{"compound": "C₂₁H₁₆N₂O", "space_group": "#9", "system": "V_N migration, ion charge: 2, path: the easiest", "method": "ML-HSE06 on a learned potential's paths", "migration energy ΔEm [eV]": 1.18}
{"compound": "PdScAs", "space_group": "#216", "system": "migration of the scandium interstitial, path: the easiest", "method": "ML-r²SCAN on a learned potential's paths", "migration energy ΔEm [eV]": 1.73}
{"compound": "GaBe₂AgS₄", "space_group": "#31", "system": "migration of the silver interstitial, ion charge: 1, path: the easiest", "method": "ML-r²SCAN on a learned potential's paths", "migration energy ΔEm [eV]": 0.19}
{"compound": "Gd3Al9As4P8", "space_group": "Cc", "system": "Al migration by the interstitial mechanism, charge: 3, path: the easiest", "method": "ML-r²SCAN on a learned potential's paths", "migration energy ΔEm [eV]": 0.98}
{"compound": "Sr6Nd2NbFeRh2O16", "space_group": "P1", "system": "Sr migration by the vacancy mechanism, charge: 2, path: the easiest", "method": "ML-HSE06 on a learned potential's paths", "migration energy ΔEm [eV]": 1.77}
{"compound": "Al₂Ca₃P₄", "space_group": "#58", "system": "migration of the calcium interstitial, ion charge: 3, path: the easiest", "method": "ML-r²SCAN+rVV10 on a learned potential's paths", "migration energy ΔEm [eV]": 0.81}
{"compound": "SrTa2O6", "space_group": "Pbam", "system": "Sr migration by the interstitial mechanism, charge: 2, path: the easiest", "method": "ML-HSE06 on a learned potential's paths", "migration energy ΔEm [eV]": 3.31}
{"compound": "Al₂BeO₄", "space_group": "#227", "system": "V_O migration, ion charge: -2, path: the easiest", "method": "ML-HSE06 on a learned potential's paths", "migration energy ΔEm [eV]": 1.58}
{"compound": "MnTe", "space_group": "Pnma", "system": "Te migration by the vacancy mechanism, charge: -2, path: the easiest", "method": "ML-HSE06 on a learned potential's paths", "migration energy ΔEm [eV]": 1.02}
{"compound": "pyrochlore-type Zr₂La₂O₇", "system": "V_La migration, ion charge: 3, path: the easiest", "method": "ML-r²SCAN on a learned potential's paths", "migration energy ΔEm [eV]": 2.77}
{"compound": "MnBiO₃", "space_group": "#2", "system": "V_Mn migration, ion charge: 2, path: the easiest", "method": "ML-r²SCAN on a learned potential's paths", "migration energy ΔEm [eV]": 1.97}
{"compound": "W₇Ge", "space_group": "#229", "system": "V_W migration, path: the easiest", "method": "ML-r²SCAN on a learned potential's paths", "migration energy ΔEm [eV]": 2.11}
{"compound": "Au", "system": "V_Au migration, path: the easiest", "method": "ML-r²SCAN on a learned potential's paths", "migration energy ΔEm [eV]": 0.54}
{"compound": "CuDy₂B₈O₁₆", "space_group": "#14", "system": "V_Dy migration, ion charge: 1, path: the easiest", "method": "ML-r²SCAN on a learned potential's paths", "migration energy ΔEm [eV]": 3.44}
{"compound": "NiYGe₃", "space_group": "#107", "system": "migration of the yttrium interstitial, path: the easiest", "method": "ML-r²SCAN on a learned potential's paths", "migration energy ΔEm [eV]": 0.98}
{"compound": "CaYGe3", "space_group": "Pmmn", "system": "Ge migration by the vacancy mechanism, path: the easiest", "method": "ML-r²SCAN on a learned potential's paths", "migration energy ΔEm [eV]": 0.40}
{"compound": "In₃LaO₆", "space_group": "#63", "system": "V_O migration, ion charge: -2, path: the easiest", "method": "ML-HSE06 on a learned potential's paths", "migration energy ΔEm [eV]": 0.67}
{"compound": "GeTaO₄", "space_group": "#52", "system": "migration of the tantalum interstitial, ion charge: 2, path: the easiest", "method": "ML-HSE06 on a learned potential's paths", "migration energy ΔEm [eV]": 1.86}
{"compound": "SrLiBO₃", "space_group": "#14", "system": "V_O migration, ion charge: -2, path: the easiest", "method": "ML-r²SCAN on a learned potential's paths", "migration energy ΔEm [eV]": 0.63}
{"compound": "MgO", "system": "V_Mg migration, ion charge: 2, path: the easiest", "method": "ML-HSE06 on a learned potential's paths", "migration energy ΔEm [eV]": 2.05}
{"compound": "Pb₃P₄O₁₃", "space_group": "#1", "system": "migration of the lead interstitial, ion charge: 2, path: the easiest", "method": "ML-r²SCAN+rVV10 on a learned potential's paths", "migration energy ΔEm [eV]": 0.63}
{"compound": "ScCuBaTe₃", "space_group": "#63", "system": "V_Cu migration, ion charge: 1, path: the easiest", "method": "ML-HSE06 on a learned potential's paths", "migration energy ΔEm [eV]": 1.35}
{"compound": "Fe2N3", "space_group": "Pnma", "system": "N migration by the interstitial mechanism, path: the easiest", "method": "ML-r²SCAN on a learned potential's paths", "migration energy ΔEm [eV]": 1.07}
{"compound": "Zn₃Mg₆Sr₂BaO₁₂", "space_group": "#2", "system": "V_Ba migration, ion charge: 3, path: the easiest", "method": "ML-HSE06 on a learned potential's paths", "migration energy ΔEm [eV]": 1.88}
{"compound": "Pd₂CoLa₃N₂", "space_group": "#35", "system": "migration of the nitrogen interstitial, path: the easiest", "method": "ML-r²SCAN on a learned potential's paths", "migration energy ΔEm [eV]": 1.26}
{"compound": "AlNb₃B₄", "space_group": "#47", "system": "migration of the aluminum interstitial, path: the easiest", "method": "ML-r²SCAN on a learned potential's paths", "migration energy ΔEm [eV]": 0.62}
{"compound": "KSrAs", "space_group": "P4/nmm", "system": "K migration by the vacancy mechanism, charge: 3, path: the easiest", "method": "ML-HSE06 on a learned potential's paths", "migration energy ΔEm [eV]": 0.29}
{"compound": "AgZn2InSe4", "space_group": "I-42m", "system": "Ag migration by the vacancy mechanism, charge: 1, path: the easiest", "method": "ML-r²SCAN on a learned potential's paths", "migration energy ΔEm [eV]": 1.34}
{"compound": "CaSiP₂", "space_group": "#15", "system": "migration of the silicon interstitial, ion charge: 2, path: the easiest", "method": "ML-r²SCAN on a learned potential's paths", "migration energy ΔEm [eV]": 0.63}
{"compound": "AgLiI₂", "space_group": "#156", "system": "migration of the iodine interstitial, ion charge: -1, path: the easiest", "method": "ML-r²SCAN+rVV10 on a learned potential's paths", "migration energy ΔEm [eV]": 0.09}
{"compound": "WSrBa₂N₄", "space_group": "#70", "system": "migration of the strontium interstitial, ion charge: 2, path: the easiest", "method": "ML-r²SCAN on a learned potential's paths", "migration energy ΔEm [eV]": 0.59}
{"compound": "PdLa₄O₈", "space_group": "#65", "system": "V_La migration, ion charge: 2, path: the easiest", "method": "ML-r²SCAN+U on a learned potential's paths", "migration energy ΔEm [eV]": 1.77}